Task: estimate the ML-r2SCAN result for SiN₀.₄₂₉ glass (2.440 g/cm3) (remark: a learned potential made the glass).
Answer: static dielectric constant 13.7